# A fitted model's guesses

Task: estimate the ML-RPBE result for the (01-18) surface of Hf3ZrPd4 (R-3m).
Answer: OH adsorption energy using the revised PBE functional of Hammer, Hansen and Nørskov -1.94 eV

Q: What does an ML model of the study of adsorption in HSE06 (starting from r2SCAN's structures) give for the (401̄) surface plane of C₆H₈CaO₇ (C2/m)?
A: The E_ads of CO (HSE06) is -0.16 eV.

Q: What does ML-RPBE give for the (001) surface of CaCd(SO4)2 (I-4m2)?
A: The E_ads(Cl) from RPBE is 1.40 eV.

Q: What does ML-RPBE give for the (0001) surface plane of SnAsTe (P3̄m1)?
A: The E_ads(H) from RPBE is 0.99 eV.